## KAuCO3 in Ibca, (110) surface, from the bulk band edges
ML-DFT-HSE06 results
ionization energy: 5.50 eV

## Mn8Nb2Ti35V3 in P63mc, hexagonal
ML-DFT-r2SCAN results
plasma frequency: 1.31 eV

## Hf2SSi3 in Pnnm, orthorhombic, (010) facet
ML-r2SCAN+rVV10 results
surface energy: 0.57 J/m2

## Cs2GeK2O4 in P-1, triclinic, (101) facet
ML-DFT-r2SCAN results
ionization energy: 2.85 eV

## GaHf on amorphous SiO2
ML-DFT-r2SCAN results
remark: a learned potential made the glass
unrelaxed work of separation: 1.03 J/m²

## amorphous Al0.42Y0.27Si0.19Ti0.12Ox
ML-DFT-HSE06 results
remark: a learned potential made the glass
predicted gap with tail states: 4.72 eV

## ZnSiN2 (010) [Pna21]/Ta3N5 (001) [Cmcm] stack
ML-r2SCAN+rVV10 with HSE06 band edges results
valence offset (film less substrate): -0.27 eV

## Te4V3 in C2/m, monoclinic
ML-r2SCAN, quasi-harmonic to first order results
mean linear thermal expansion at 300 K by r2SCAN: 13.9 10⁻⁶/K

## As2O6Ra in P212121, orthorhombic, (011) facet, from the bulk band edges
ML-DFT-r2SCAN results
ionization energy: 6.99 eV

## NaRaSb in P-4b2, tetragonal
ML-r2SCAN+rVV10 results
hole mass: 0.63 m_e

## GaSb/InAs0.5P0.5 on InP(001)
ML-HSE06+SOC results
remark: this method failed a lab check
electron barrier from the first layer into the second: -0.78 eV

## amorphous Hf0.7Al0.3O1.85 on 4H-SiC
ML-r2SCAN with hybrid band edges results
remark: a learned potential made the glass; this method failed a lab check
electron barrier: 1.02 eV